NiCuPO$_{4}$ in Cmcm, orthorhombic by ML-r2SCAN+U+rVV10 → formation energy -1.71 eV/atom
SrLiP$_{3}$O$_{9}$ in P$\bar{1}$, triclinic by ML-r2SCAN → hole mass 10.8 m_e
V$_{3}$Ga$_{5}$F$_{14}$ in P$\bar{1}$, triclinic by ML-HSE06 → electronic permittivity 3.60
AlIn$_{3}$Ba in Cm, monoclinic by ML-r2SCAN → formation energy -0.41 eV/atom
O in Fd-3m, at 300 K by ML-r2SCAN → isotopically pure lattice thermal conductivity 21.6 W/(m K)
Ru$_{2}$Cu$_{2}$O$_{5}$ in C2/m, monoclinic by ML-r2SCAN (remark: without LO-TO splitting) → highest zone-center phonon 682 cm-1
C$_{13}$H$_{9}$FN$_{2}$O$_{2}$ in P$\bar{1}$, triclinic by ML-HSE06 → predicted band gap 3.32 eV
SrSc$_{2}$Se$_{4}$O$_{12}$ in P$\bar{1}$, triclinic, $\mathrm{N_{O}}$ by ML-r2SCAN with HSE06 band edges (remark: further charges may be stable) → transition level above valence band (0/-1) 1.96 eV
Rh2VSn in P4/mmm by ML-r2SCAN → shear modulus 91 GPa
(0001) Cu$_{6}$FeV$_{12}$AlDy surface in P$\bar{6}$m2, hexagonal by ML-r2SCAN → adsorption energy of S by r2SCAN -3.23 eV
Mg$_{3}$O$_{2}$S in P$\bar{6}$2m, hexagonal by ML-r2SCAN+rVV10 → formation energy -2.45 eV/atom
barium zirconate in I4/mcm, tetragonal, $\mathrm{Be_{Zr}}$ by ML-HSE06 (remark: further charges may be stable) → transition level above valence band (+1/0) 0.95 eV
In$_{2}$SiO$_{5}$ in Pnma, orthorhombic, $\mathrm{Cl_{O}}$ by ML-HSE06 (remark: further charges may be stable) → transition level above valence band (+1/0) 3.92 eV
(100) AlGeSbO$_{6}$ surface in P4$_{2}$nm, tetragonal, from the bulk band edges by ML-HSE06 → ionization potential 9.60 eV
SnK$_{8}$Sb$_{4}$ in Fd$\bar{3}$m, cubic by ML-r2SCAN and r2SCAN+rVV10 → electronic permittivity 5.89
Sc$_{0.7}$Ga$_{0.3}$O$_{0.91}$N$_{0.39}$/GaN interface by ML-r2SCAN with hybrid band edges (remark: a learned potential made the glass; this method failed a lab check) → electron barrier 1.07 eV
Zn$_{5}$Ni$_{4}$Y$_{2}$ in Fmmm, orthorhombic by ML-r2SCAN → formation energy -0.34 eV/atom
ScN$_{0.39}$O$_{0.91}$/GaN interface by ML-r2SCAN with hybrid band edges (remark: a learned potential made the glass; this method failed a lab check) → electron barrier 1.03 eV
BeLiN in P2$_{1}$/c, monoclinic, $\mathrm{Ti_{Li}}$ by ML-r2SCAN with HSE06 band edges (remark: further charges may be stable) → transition level above valence band (+1/0) 3.11 eV
barium zincate in P3$_{1}$21, trigonal, $\mathrm{C_{O}}$ by ML-HSE06 (remark: further charges may be stable) → transition level above valence band (0/-1) 2.90 eV
tetragonal MoO$_{2}$(101)/MgO$_{2}$H$_{2}$(0001) junction by ML-r2SCAN+rVV10 (remark: this method failed a lab check) → work of separation 0.79 J/m²
ML SnSe$_{2}$ contacted by Au(111) by ML-r2SCAN+rVV10 → unrelaxed work of separation 0.79 J/m²
AuLuMg$_{2}$O$_{6}$ in R$\bar{3}$, rhombohedral by ML-r2SCAN → hole mass 2.48 m_e
U4Cu7Ge6 in Im-3m, (111) surface by an ML model of the study of adsorption in HSE06+D4 (starting from r2SCAN's structures) → adsorption energy of H by HSE06+D4 -0.65 eV
Mn$_{4}$LaLiSrP$_{4}$ in Cmm2, orthorhombic by ML-r2SCAN → predicted band gap 0.06 eV
a-Ti$_{0.9}$Si$_{0.07}$Ga$_{0.03}$O$_{1.01}$N$_{0.65}$ by ML-r2SCAN (remark: a learned potential made the glass) → static dielectric constant 32.4
GaZr2O in Pnna, (210) surface by an ML model of the study of adsorption in HSE06+D4 (starting from r2SCAN's structures) → adsorption energy of H by HSE06+D4 -1.16 eV
a-Hf$_{0.74}$Si$_{0.26}$O$_{1.19}$N$_{0.54}$ by ML-r2SCAN (remark: a learned potential made the glass) → static dielectric constant 17.4
interface between PtTi and Al$_{2}$O$_{3}$, with 4.5 O/nm² at the interface by ML-r2SCAN (remark: a learned potential made the glass; this method failed a lab check) → effective work function 4.46 eV
calcium metasilicate in P2$_{1}$/c, monoclinic, $\mathrm{Cr_{Si}}$, optimal growth conditions for forming the defect by ML-r2SCAN with HSE06 band edges (remark: further charges may be stable) → formation energy with Fermi level in mid gap 0.99 eV
β-Al$_{1.25}$In$_{0.5}$Ga$_{0.25}$O$_{3}$/β-Al$_{1.5}$In$_{0.25}$Ga$_{0.25}$O$_{3}$ on a (010) β-Al$_{1.25}$Ga$_{0.75}$O$_{3}$ substrate by an ML model of a dielectric-dependent hybrid + spin-orbit coupling (remark: this method failed a lab check) → hole barrier from the first layer into the second 0.12 eV
Ti3CuGa2 in Cmmm, (010) surface by ML-r2SCAN → work function 4.13 eV